1. amorphous Al2O3–TiO2–HfO2–SiO2 (22.7 mol% Al2O3, 28.2 mol% TiO2, 25.8 mol% HfO2, 23.3 mol% SiO2): ML-r²SCAN with HSE06's shift (remark: a learned potential made the glass; this method failed a lab check) estimated optical gap E_opt from Tauc extrapolation 4.42 eV
2. amorphous SiO2–ZrO2–Al2O3 (87.6 mol% SiO2, 9.3 mol% ZrO2, 3.1 mol% Al2O3): ML-r²SCAN with HSE06's shift (remark: a learned potential made the glass; this method failed a lab check) estimated optical gap E_opt from Tauc extrapolation 6.12 eV
3. amorphous Si37Ni31B21Ca11 oxide: ML-r²SCAN with HSE06's shift (remark: a learned potential made the glass; this method failed a lab check) estimated optical gap E_opt from Tauc extrapolation 5.20 eV
4. amorphous Ge24Se67S9 (at.%): ML-r²SCAN with HSE06's shift (remark: a learned potential made the glass; this method failed a lab check) estimated optical gap E_opt from Tauc extrapolation 1.81 eV
5. amorphous Ta2O5–ZrO2–ZnO (41.8 mol% Ta2O5, 44 mol% ZrO2, 14.2 mol% ZnO): ML-r²SCAN with HSE06's shift (remark: a learned potential made the glass; this method failed a lab check) estimated optical gap E_opt from Tauc extrapolation 4.76 eV
6. amorphous Hf0.77B0.17Mg0.06O1.03N0.55: ML-r²SCAN with HSE06's shift (remark: a learned potential made the glass; this method failed a lab check) estimated optical gap E_opt from Tauc extrapolation 3.70 eV
7. amorphous Mg85B15 oxide: ML-r²SCAN with HSE06's shift (remark: a learned potential made the glass; this method failed a lab check) estimated optical gap E_opt from Tauc extrapolation 4.64 eV
8. amorphous Si0.41Y0.23Mg0.18Al0.18O1.21N0.27: ML-r²SCAN with HSE06's shift (remark: a learned potential made the glass; this method failed a lab check) estimated optical gap E_opt from Tauc extrapolation 5.13 eV